Machine-learning estimates, not calculations

At the ML-estimated r2SCAN+rVV10 level, a film of Cs(110) [Im-3m] on KTbS2(10-14) [R-3m] (remark: this method failed a lab check: work of separation) shows a separation work of 0.59 J/m².
At the ML-estimated r2SCAN+rVV10 level, a film of PtSb(10-10) [P6_3/mmc] on SrP(10-10) [P-62m] (remark: this method failed a lab check: work of separation) shows a separation work of 1.23 J/m².